ML-r2SCAN gives PdMgF6 [No. 148] a static relative permittivity of 4.95. ML-r²SCAN+U, with HSE06's ε∞ predicts that Y4Ba3O9 [No. 146] has a static relative permittivity of 26.7. ML-r2SCAN gives Bi3O4Br [No. 15] a static relative permittivity of 25.4. ML-r2SCAN predicts that VCaLiO4 [No. 63] has a static relative permittivity of 9.8. ML-r²SCAN+U, with HSE06's ε∞ gives Mo9Ga4PaO24 [No. 2] a static relative permittivity of 15.0. ML-r2SCAN gives YLaO3 [No. 11] a static relative permittivity of 13.9. ML-r²SCAN0 gives ReK3O5 [No. 2] a static relative permittivity of 6.6. ML-r2SCAN gives Ba2B2O5 [No. 14] a static relative permittivity of 8.9. ML-r²SCAN+U and HSE06 predicts that MnAc2O4 [No. 138] has a static relative permittivity of 27.0. ML-r²SCAN+U and HSE06 gives Sr3MnV2O8 [P21] a static relative permittivity of 27.6. ML-r²SCAN and r²SCAN+rVV10 predicts that MgCaZn2Se4 [I-42m] has a static relative permittivity of 8.7. ML-r²SCAN+U+rVV10 and HSE06 gives TiRb3F6 [No. 163] a static relative permittivity of 6.6.